Predictions of a model fitted to DFT for real and hypothetical materials

Ca4SiI4 (C2/m) | ML-r2SCAN+rVV10 | predicted least direct gap with spin-orbit coupling: 0.80 eV
GeTiO4 (P1) | ML-r2SCAN | predicted least direct gap with spin-orbit coupling: 3.11 eV
YbNaFr2F6 (Fm-3m) | ML-HSE06 | predicted least direct gap with spin-orbit coupling: 5.63 eV
RbSc2As2S7 (Fddd) | ML-r2SCAN+rVV10 | predicted least direct gap with spin-orbit coupling: 1.48 eV
Na3TlAl2O6 (C2/m) | ML-r2SCAN | predicted least direct gap with spin-orbit coupling: 2.88 eV
CaGe3S4 (Cmcm) | ML-HSE06 | predicted least direct gap with spin-orbit coupling: 0.90 eV
AuK5S12 (P2_1) | ML-r2SCAN+rVV10 | predicted least direct gap with spin-orbit coupling: 1.52 eV
RbCs4I5 (Immm) | ML-r2SCAN+rVV10 | predicted least direct gap with spin-orbit coupling: 4.12 eV